Within ML-r2SCAN, HfLi$_2$MgO$_{18}$Ta$_2$W$_3$ (#143) is found to have a total (electronic + ionic) dielectric constant of 29.4. Within ML-r²SCAN+rVV10, the LaS$_3$SeY$_3$(111) surface (#225) is found to have a specific surface energy of 1.27 J/m^2. Within ML-r²SCAN+rVV10 with HSE06 band edges, a Cu (100) contact to ZrS$_3$ monolayer (remark: this method failed a lab check) is found to have an n-SBH of 0.25 eV. Ca$_4$Cd$_3$Hf$_8$O$_{24}$Zn (#2) was studied in ML-PBEsol, where its predicted band-gap energy equals 3.41 eV. Within ML-HSE06 + spin-orbit coupling, In$_{0.875}$Al$_{0.125}$P$_{0.625}$Sb$_{0.375}$/AlSb on InAs(001) (remark: this method failed a lab check) is found to have a conduction band offset of AlSb with respect to In$_{0.875}$Al$_{0.125}$P$_{0.625}$Sb$_{0.375}$ of 0.78 eV. The (101) surface of Rh2SiTe (Pmn21) was studied in ML-RPBE, where its RPBE adsorption energy of H equals -0.21 eV. Si$_{0.76}$Sc$_{0.17}$Mg$_{0.07}$O$_x$ glass was studied in an ML model of a learned potential, where its volumetric mass density equals 2.42 g/cc. cubic Rh (100) on a tetragonal CdGeAs$_2$ (101) substrate was studied in ML-r²SCAN+rVV10 (remark: this method failed a lab check), where its interface separation energy equals 3.02 J/m^2. the iron carbide FeC$_2$ (#187) was studied in ML-TASK, where its predicted band-gap energy equals 0.00 eV. Within ML-r²SCAN, over all directions, the lanthanum indium sulfide La$_2$In$_4$S$_9$ (#11) is found to have a m$_e$* of 0.59 m₀. SnGe3S4 (Pm) was studied in ML-r²SCAN+rVV10, where its hole effective mass equals 0.60 m₀. intermetallic Zr$_{13}$Ti$_2$ (#2) was studied in ML-r2SCAN, where its enthalpy of formation equals 0.06 eV/atom.